ML estimates for known or invented materials (not first-principles results)

Within ML-DFT (PBEsol), Zr3SrO (Cmcm) is found to have a phonon-limited resistivity at 300 K of 71 μΩ cm. BaTb2(SeO3)4 (P-1) was studied in ML-r2SCANh, where its electronic permittivity equals 3.17. Within ML-r2SCAN0, Pb8Ca7CrO16 (Cm) is found to have an estimated band gap of 2.84 eV. Within ML-r2SCAN+rVV10, a-Sn0.6Si0.21Ti0.19O2 (remark: a learned potential made the glass) is found to have a formation energy of -2.25 eV/atom. Within ML-r2SCAN+U, MgMnF5 (P-1) is found to have a mean electron effective mass of 6.2 m_e. Fr6TiAl2Au2O7 (C2/c) was studied in ML-r2SCAN and r2SCAN+rVV10, where its electronic permittivity equals 3.66. BeZn4Ag6Sn3Se3S11 (P-1) was studied in ML-DFT (r2SCAN), where its shear modulus equals 18.3 GPa. a-Si0.81Zn0.19O1.81 was studied in ML-DFT (r2SCAN) (remark: a learned potential made the glass), where its static dielectric constant equals 4.80. Within ML-r2SCAN+rVV10 with HSE06 band edges, the AuAl2 (111)/phosphorene monolayer contact (remark: this method failed a lab check) is found to have an electron barrier of 0.42 eV. C3Ta on an amorphous HfO2 substrate, interfacial oxygen 7 nm⁻² was studied in ML-DFT (r2SCAN) (remark: a learned potential made the glass), where its unrelaxed work of separation equals 2.68 J/m². LiAuSi2S4 (I-4) was studied in ML-r2SCAN+rVV10, where its hole mass equals 1.47 m_e. Within ML-DFT (r2SCAN), Sc3Os on amorphous HfSiO4 (remark: a learned potential made the glass) is found to have a unrelaxed work of separation of 2.89 J/m². Within ML-DFT (r2SCAN), KZnBi2OF7 (P21/m) is found to have a formation energy of -2.51 eV/atom. Within ML-RPBE, the (001) surface of ThSnTe (P4/nmm) is found to have an adsorption energy of H by RPBE of 0.42 eV. The (110) surface of Zr4SnGeAs2 (I41/amd) was studied in ML-DFT (r2SCAN), where its work function equals 4.12 eV. a Lu contact on O-terminated diamond (111) was studied in ML-r2SCAN with HSE06 band edges (remark: this method failed a lab check), where its electron barrier equals 4.10 eV. Within ML-r2SCAN with HSE06 band edges, the V_Pa defect in CsLiPaS3 (Cmcm) (in the growth regime where the defect forms most readily) (remark: further charges may be stable) is found to have a formation energy with Fermi level in mid gap of 1.72 eV. Within ML-r2SCAN+rVV10 with HSE06 band edges, the BaTiSi3O9 (0001) (P-6c2)/Na2HgO2 (001) (I4/mmm) heterointerface, coincidence cell 3 is found to have a valence offset (film less substrate) of -1.33 eV. Within ML-DFT (r2SCAN), Zn in the Mo matrix (T = 700 K) is found to have a free energy of segregation to grain boundaries of -0.54 eV. amorphous Si0.9Ca0.1O1.16N0.5 in contact with GaN was studied in ML-r2SCAN with hybrid band edges (remark: a learned potential made the glass; this method failed a lab check), where its electron barrier equals 3.17 eV. SrFeSi4O10 (P2_12_12) was studied in ML-r2SCAN+U (remark: without LO-TO splitting), where its highest zone-center phonon frequency equals 1189 cm-1. Within ML-DFT (r2SCAN), Lu2Nb3O7 (Pnnm) is found to have a formation energy of -3.10 eV/atom. Within ML-DFT (r2SCAN), the neutral V_Ta defect in barium indium tantalate (Ba2InTaO6) (Fm-3m) (Ta-rich) is found to have a formation energy of 16.43 eV. Within ML-DFT (r2SCAN), Ca4Mg3H14 (P-62m) (remark: without LO-TO splitting) is found to have a highest zone-center phonon frequency of 1497 cm-1.